These calculated values have been blurred a little, so none is exact

monoclinic HfO2 [P21/c], nearest-neighbor pair of a lithium atom at an interstitial site and carbon at an oxygen site by approximate HSE06 => defect-pair binding energy for C_O(0) + Li_i(+1) → C_O–Li_i(+1) 1.01 eV
4H-SiC, empty C lattice site next to Si substituting for C by approximate HSE06 (remark: Si_C–v_C can rearrange into a lower defect) => ε(0/-1) − E_V 2.89 eV
α-Al2O3, C_Al-Mg_Al complex by approximate HSE06 => binding energy associated with C_Al(+2) + Mg_Al(+1) → C_Al–Mg_Al(+3) 1.12 eV
monoclinic ZrO2, nearest-neighbour pair of substitutional N on the O site and Y at a site normally held by Zr by approximate HSE06 => energy of the +4/+3 transition below the conduction band bottom 4.13 eV